Surrogate-model predictions

We ran surrogate r2SCAN+rVV10 on AgMg(110) on TiSi2(010) (C49 structure) (remark: this method has passed no lab check, and failed one on pairs that react) and found that its work of separation is 2.1 J/m2.
We ran surrogate r2SCAN+rVV10 on Cmcm YSi(010) on C2/c CaGa4O7(20-1) (remark: this method failed a lab check: work of separation) and found that its work of separation is 2.4 J/m2.
We ran surrogate r2SCAN+rVV10 on a RuAl(110) coating on Li₃PO₄(010) (remark: this method failed a lab check: a work of adhesion's change between two substrates) and found that its work of separation is 0.8 J/m2.
We ran surrogate r2SCAN+rVV10 on P4/mmm MnAl(201) on R-3m MgCN2(01-12) (remark: this method failed a lab check: work of separation) and found that its work of separation is 0.6 J/m2.
When P63/mmc Lu(0001) on Pnma GeS(100) is calculated with surrogate r2SCAN+rVV10 (remark: this method failed a lab check: work of separation), the work of separation is 2.3 J/m2.
We ran surrogate r2SCAN+rVV10 on a CoAl(100) [Pm3̄m]/LaRu₂(111) [Fd3̄m] stack and found that its work of separation is 3.7 J/m2.
When a SiO₂(001) [I4̄2d]/ScNbO₄(111̄) [P2/c] stack is calculated with surrogate r2SCAN+rVV10, the work of separation is 1.9 J/m2.
We ran surrogate r2SCAN+rVV10 on a Ti₆O(101̄0) [P3̄1c]/Ca₂Si(001) [Pnma] stack (remark: this method failed a lab check: work of separation) and found that its work of separation is 1.9 J/m2.
When P43212 Cu2S(101) on Pm-3m ScF3(110) is calculated with surrogate r2SCAN+rVV10, the work of separation is 0.4 J/m2.
We ran surrogate r2SCAN+rVV10 on V(110) on PbWO4(001) (scheelite structure) (remark: this method failed a lab check: a work of adhesion's change between two substrates) and found that its work of separation is 2.6 J/m2.
When a RuB₂(110) [Pmmn]/Bi₂S₃(100) [Pnma] stack is calculated with surrogate r2SCAN+rVV10 (remark: this method failed a lab check: work of separation), the work of separation is 1.1 J/m2.
When a SrTl(111) [Pm3̄m]/TaSi₂(0001) [P6₄22] stack is calculated with surrogate r2SCAN+rVV10, the work of separation is 1.9 J/m2.
We ran surrogate r2SCAN+rVV10 on I4/mmm Bi2O2Se(112) on Pnma Ca3SiO(110) and found that its work of separation is 1.7 J/m2.
When a FeNi(100) [P4/mmm]/CoSi₂(110) [Fm3̄m] stack is calculated with surrogate r2SCAN+rVV10, the work of separation is 3.8 J/m2.
We ran surrogate r2SCAN+rVV10 on P63/m Ti3Se4(10-10) on P-6m2 InSe(0001) (remark: this method failed a lab check: work of separation) and found that its work of separation is 0.6 J/m2.
We ran surrogate r2SCAN+rVV10 on an In(001) [I4/mmm]/Cr₅B₃(001) [I4/mcm] stack and found that its work of separation is 3 J/m2.
When Fd-3m LiGa(111) on I4/mmm WSi2(110) is calculated with surrogate r2SCAN+rVV10, the work of separation is 1.9 J/m2.
We ran surrogate r2SCAN+rVV10 on P63/mcm Y5Si3(0001) on P63/mmc Ta2GaC(0001) and found that its work of separation is 3.8 J/m2.
We ran surrogate r2SCAN+rVV10 on a NiSb(0001) [P6₃/mmc]/LaTe(100) [Fm3̄m] stack and found that its work of separation is 2.1 J/m2.
When Pm-3m Sc3InN(100) on Fm-3m BaF2(111) is calculated with surrogate r2SCAN+rVV10 (remark: this method failed a lab check: work of separation), the work of separation is 0.9 J/m2.
We ran surrogate r2SCAN+rVV10 on Pt3Sn(111) on C-ended W2C(110) (ζ-Fe2N structure) (remark: this method has passed no lab check, and failed one on pairs that react) and found that its work of separation is 2.9 J/m2.
We ran surrogate r2SCAN+rVV10 on P4/nmm Ta2Se(001) on R-3c AlF3(10-14) (remark: this method failed a lab check: work of separation) and found that its work of separation is 0.3 J/m2.
When a MnF₂(100) [P4₂/mnm]/CdGeAs₂(110) [I4̄2d] stack is calculated with surrogate r2SCAN+rVV10, the work of separation is 0.4 J/m2.
We ran surrogate r2SCAN+rVV10 on a LaZn(110) [Pm3̄m]/TiAl(110) [P4/mmm] stack and found that its work of separation is 2.3 J/m2.